Rough figures, taken from calculations and perturbed at random

Calculations on a complex of substitutional Lu on the Hf sublattice and an Y atom occupying a Hf site in monoclinic HfO2 with approximate HSE06 yield a binding energy evaluated at the conduction band's bottom of -0.59 eV.